Values estimated by a neural network for known or invented materials (not calculations):

## Sr in Cu at 400 K
ML-r2SCAN meta-GGA results
ΔG$_{seg}$ (bulk → GB): -2.0 eV